Surrogate-model predictions

## I-42d CuGaSe2(103) on I-42m Cu2CdGeSe4(103)
surrogate r2SCAN+rVV10 results
W_sep: 0.88 J m⁻²